ordered FeSn₀.₅Ge₀.₅ (P3̄m1, #164); ML-r2SCAN; plasma frequency: 5.24 eV
tin(II) metaphosphate (Cc, #9); ML-HSE06; estimated band gap: 5.32 eV
AlN(0001̄) covered by CoZn₁₃; ML-r2SCAN with HSE06 band edges (remark: this method failed a lab check); electron barrier: 3.25 eV
glassy (ZnO)₀.₅₆₈(HfO₂)₀.₂₉₅(Y₂O₃)₀.₀₉₃(TiO₂)₀.₀₄₄; ML-r2SCAN+rVV10 (remark: a learned potential made the glass); formation energy: -2.78 eV/atom
monolayer SnS on ZrSiSe; ML-r2SCAN+rVV10 with HSE06 band edges (remark: this method failed a lab check); electron barrier: 1.71 eV
ordered Al₁.₂In₀.₈Te₁.₂Se₁.₈ (C2/m, #12), Al(Se) center, at the allowed chemical potentials that minimize its formation energy; ML-r2SCAN+rVV10 with HSE06 band edges (remark: further charges may be stable); formation energy with Fermi level in mid gap: 2.52 eV
SnTiScC (P6₃mc, #186); ML-r2SCAN; shear modulus: 87 GPa
Nb6PtCu (Pm-3), (111) surface; ML-r2SCAN; work function: 3.81 eV
NbHfMnNaBr₆ (F4̄3m, #216), V(Br)⁰ center, Br-rich growth conditions; ML-r2SCAN; formation energy: 3.37 eV
La₈BSe₄S₃ (R3̄m, #166); ML-r2SCAN+rVV10; bulk modulus: 76 GPa
gold, Si as a dilute alloying solute; ML-r2SCAN; heat of solution from its element: 0.98 eV
GaNbRh₂(110) (I4/mmm, #139); ML-r2SCAN; work function: 4.30 eV